Surrogate-model predictions

Within surrogate r2SCAN+rVV10, TiSi2 (021) (Cmcm) covered by cubic ZrRh3 (110) is found to have an ideal work of separation of 5.19 J m⁻².
TiO2 (100) (P4_2/mnm) covered by cubic perovskite RbCaF3 (100) was studied in surrogate r2SCAN+rVV10, where its ideal work of separation equals 0.69 J m⁻².
Within surrogate r2SCAN+rVV10, K(110) on N-ended TaN(10−12) (tungsten carbide structure) (remark: this method has passed no lab check, and failed one on pairs that react) is found to have an ideal work of separation of 1.32 J m⁻².
Within surrogate r2SCAN+rVV10, the Re-terminated ReB2 (0001)–Mg (0001) interface (remark: this method has passed no lab check, and failed one on pairs that react) is found to have an ideal work of separation of 2.8 J m⁻².
Within surrogate r2SCAN+rVV10, hexagonal HfB2 (11-20) covered by tetragonal NbAs (001) is found to have an ideal work of separation of 4.64 J m⁻².
Within surrogate r2SCAN+rVV10, orthorhombic InGaN2 (010) [wurtzite (10-10)] covered by cubic V3Sn (100) (remark: this method failed a lab check: work of separation) is found to have an ideal work of separation of 3.03 J m⁻².
Within surrogate r2SCAN+rVV10, cubic CsPbBr3 (100) covered by cubic Ti2C (100) (remark: this method failed a lab check: work of separation) is found to have an ideal work of separation of 1.32 J m⁻².
Within surrogate r2SCAN+rVV10, the α-cristobalite-type SiO2 (001)–Sr (111) interface (remark: this method failed a lab check: a work of adhesion's change between two substrates) is found to have an ideal work of separation of 2.63 J m⁻².
cubic TaIr3 (100) covered by hexagonal close-packed Lu (10-10) was studied in surrogate r2SCAN+rVV10, where its ideal work of separation equals 5.38 J m⁻².
monoclinic InTaO4 (110) covered by cubic VH2 (110) was studied in surrogate r2SCAN+rVV10 (remark: this method failed a lab check: work of separation), where its ideal work of separation equals 1.96 J m⁻².
monoclinic TaSb2 (10-1) covered by α-Co2Si (001) was studied in surrogate r2SCAN+rVV10, where its ideal work of separation equals 2.62 J m⁻².
Within surrogate r2SCAN+rVV10, face-centered cubic Pd (111) covered by rhombohedral Ni3C (10-14) is found to have an ideal work of separation of 3.52 J m⁻².
cubic KBr (110) covered by orthorhombic Ti3B4 (001) was studied in surrogate r2SCAN+rVV10 (remark: this method failed a lab check: work of separation), where its ideal work of separation equals 0.47 J m⁻².
I4/mcm Hf2Si(101) on I4/mcm CoSn2(100) was studied in surrogate r2SCAN+rVV10, where its ideal work of separation equals 2.43 J m⁻².
P6/mmm LaCu2(10-11) on P63/mmc AuSn(10-10) was studied in surrogate r2SCAN+rVV10, where its ideal work of separation equals 2.21 J m⁻².
Fm-3m CeO2(111) on P-6c2 BaTiSi3O9(0001) was studied in surrogate r2SCAN+rVV10, where its ideal work of separation equals 1.55 J m⁻².
Within surrogate r2SCAN+rVV10, the CoSi2 (111)–Zn (0001) interface (remark: this method has passed no lab check, and failed one on pairs that react) is found to have an ideal work of separation of 1.97 J m⁻².
Within surrogate r2SCAN+rVV10, cubic antiperovskite Na3OCl (100) covered by tetragonal Mo5Ge3 (100) (remark: this method failed a lab check: work of separation) is found to have an ideal work of separation of 1.79 J m⁻².
Within surrogate r2SCAN+rVV10, I4/mmm TiH2(112) on R3c BiAlO3(11-20) (remark: this method failed a lab check: work of separation) is found to have an ideal work of separation of 2.26 J m⁻².
rhombohedral Ga2O3 (01-12) covered by tetragonal Fe2B (001) was studied in surrogate r2SCAN+rVV10 (remark: this method failed a lab check: work of separation), where its ideal work of separation equals 2.42 J m⁻².
tetragonal Sn (110) covered by monoclinic TiO (001) was studied in surrogate r2SCAN+rVV10, where its ideal work of separation equals 1.62 J m⁻².
CsCl-type YbPd (110) covered by cubic CoGa (110) was studied in surrogate r2SCAN+rVV10, where its ideal work of separation equals 2.44 J m⁻².
Within surrogate r2SCAN+rVV10, bcc Cs (110) covered by cubic Ca (111) is found to have an ideal work of separation of 0.36 J m⁻².
Within surrogate r2SCAN+rVV10, hexagonal MoSe2 (0001) covered by cubic V3Sb (111) (remark: this method failed a lab check: work of separation) is found to have an ideal work of separation of 1.23 J m⁻².
Pnnm OsP2(101) on Fm-3m SrS(100) was studied in surrogate r2SCAN+rVV10, where its ideal work of separation equals 0.8 J m⁻².
Pm-3m ScPt3(111) on R-3 NaBiO3(0001) was studied in surrogate r2SCAN+rVV10 (remark: this method failed a lab check: work of separation), where its ideal work of separation equals 3.54 J m⁻².
Within surrogate r2SCAN+rVV10, hexagonal Ba4Ta2O9 (10-10) covered by α-Ga (111) (remark: this method failed a lab check: work of separation) is found to have an ideal work of separation of 0.72 J m⁻².
FeB-type ZrGe (001) covered by hexagonal Sc5Ge3 (0001) was studied in surrogate r2SCAN+rVV10, where its ideal work of separation equals 2.45 J m⁻².
the TiC (001)–Fe (110) interface was studied in surrogate r2SCAN+rVV10 (remark: this method has passed no lab check, and failed one on pairs that react), where its ideal work of separation equals 3.56 J m⁻².
Within surrogate r2SCAN+rVV10, orthorhombic BaCl2 (100) covered by cubic LaTe (100) (remark: this method failed a lab check: work of separation) is found to have an ideal work of separation of 0.8 J m⁻².
cubic TiPtSn (100) covered by hexagonal Be (0001) was studied in surrogate r2SCAN+rVV10 (remark: this method failed a lab check: work of separation), where its ideal work of separation equals 2.47 J m⁻².
R-3m LiCoO2(0001) on P63/mmc BN(0001) was studied in surrogate r2SCAN+rVV10, where its ideal work of separation equals 0.32 J m⁻².